Estimated by a model fitted to DFT

surrogate HSE06 gives a nearest-neighbor pair of an extra, interstitial Cu atom and interstitial Cu in monoclinic HfO2 a complex binding energy, Cu_i(+1) + Cu_i(+1) → Cu_i–Cu_i(+2) of 0.14 eV.

ML-HSE06 predicts that substitutional iron on the zirconium sublattice next to zirconium in place of one oxygen atom in monoclinic ZrO2 has a defect-pair binding energy for Fe_Zr(-2) + Zr_O(-1) → Fe_Zr–Zr_O(-3) of 1.25 eV.

estimated HSE06 predicts that the Be_Ga-Be_Zn pair in crystalline InGaZnO4, with Ga and Zn ordered in rows has a charge-neutral pair binding energy of 0.1 eV.

ML-HSE06 predicts that the V_Si-Li_i complex in 3C-SiC [F-43m] has a neutral binding energy of 2.84 eV.